trigonal SrScCo2Ga2 [P-3m1]
functional: ML-DFT-r2SCAN
Debye temperature θD: 298 K